ML estimates for real and hypothetical materials

ML-r2SCAN run on Y2Zr9Zn5BIr2 (space group P1) finished: optical reflectivity R at 450 nm = 50 %
ML-r2SCAN run on NiPd5 (space group R32) finished: optical reflectivity R at 450 nm = 63 %
ML-r2SCAN run on ordered SrIn0.8Al0.2 (space group P4/mmm, No. 123) finished: optical reflectivity R at 450 nm = 58 %
ML-r2SCAN run on PtMg23Y6 (space group Fm-3m, No. 225) finished: optical reflectivity R at 450 nm = 68 %
ML-r2SCAN run on CuLa2Ge (space group P4/mmm, No. 123) finished: optical reflectivity R at 450 nm = 52 %
ML-r2SCAN run on RhAgSe4 (space group C2/m, No. 12) finished: optical reflectivity R at 450 nm = 53 %
ML-r2SCAN run on ScSi2Al (space group Ama2) finished: optical reflectivity R at 450 nm = 59 %
ML-r2SCAN run on Co4ThLa (space group P1, No. 1) finished: optical reflectivity R at 450 nm = 58 %
ML-r2SCAN run on Pb2AuAgY (space group I-4m2, No. 119) finished: optical reflectivity R at 450 nm = 57 %
ML-r2SCAN run on GaZnNi4 (space group C2/m, No. 12) finished: optical reflectivity R at 450 nm = 45 %
ML-r2SCAN run on PtMn5Zn6 (space group Cmmm, No. 65) finished: optical reflectivity R at 450 nm = 50 %
ML-r2SCAN run on InZr3S2 (space group C2/m, No. 12) finished: optical reflectivity R at 450 nm = 50 %
ML-r²SCAN+rVV10 run on V2PdSe2O4 (space group C2/m, No. 12) finished: optical reflectivity R at 450 nm = 35 %
ML-r²SCAN+rVV10 run on BaLaCdP2 (space group Cmc21) finished: optical reflectivity R at 450 nm = 37 %
ML-r2SCAN run on Cr2Co8Mo3Ir3 (space group Pm) finished: optical reflectivity R at 450 nm = 65 %
ML-r2SCAN run on Hf4ScN6 (space group Cmcm, No. 63) finished: optical reflectivity R at 450 nm = 24 %
ML-r2SCAN run on ZrAgAu (space group Imm2) finished: optical reflectivity R at 450 nm = 49 %
ML-r2SCAN run on AlCrZr2 (space group P21/m, No. 11) finished: optical reflectivity R at 450 nm = 51 %
ML-r2SCAN run on Mo4V5Sb (space group P4/mmm, No. 123) finished: optical reflectivity R at 450 nm = 56 %
ML-r2SCAN run on Bi3CuY2 (space group P6/mmm, No. 191) finished: optical reflectivity R at 450 nm = 52 %
ML-r2SCAN run on Ag2YBa2 (space group P21/m, No. 11) finished: optical reflectivity R at 450 nm = 45 %
ML-r2SCAN run on Ni4Sc7Hf (space group Fdd2, No. 43) finished: optical reflectivity R at 450 nm = 49 %
ML-r2SCAN run on RuYCaH6 (space group F-43m, No. 216) finished: optical reflectivity R at 450 nm = 17 %
ML-r2SCAN run on Co4HfSb (space group F-43m, No. 216) finished: optical reflectivity R at 450 nm = 56 %